Surrogate-model predictions for materials that may not exist

We ran ML-DFT (r2SCAN) on crystalline Ir3Zr on an a-ZrO2 substrate, with 7 interfacial O atoms per nm² (remark: a learned potential made the glass) and found that its unrelaxed W_sep is 3.80 J/m².
When nickel sulfate in Cmcm, no. 63 is calculated with ML-r2SCAN+U and HSE06, the static ε_r is 6.43.